Machine-learning estimates, not calculations

antifluorite Na2Te(111)/rhombohedral Sb2Te3(0001) stack
functional: ML-r2SCAN+rVV10
work of separation: 0.3 J/m2

CsCl-type ErMg(111)/orthorhombic SrCaSn(100) stack
functional: ML-r2SCAN+rVV10
remark: this method failed a lab check: work of separation
work of separation: 1.4 J/m2